formula	method	remark	work of separation [J/m²]
cubic SrS(100) on top of cubic NaCl(100)	ML-r²SCAN+rVV10	this method failed a lab check	0.46
Im-3m W(100) on I23 Bi12SiO20(100)	ML-r²SCAN+rVV10	this method failed a lab check	3.26
fcc Cu(100) on top of quartz-type AlAsO4(01-12)	ML-r²SCAN+rVV10	this method failed a lab check	1.30
cubic RbAu(110) on top of orthorhombic CaBr2(110)	ML-r²SCAN+rVV10	this method failed a lab check	0.41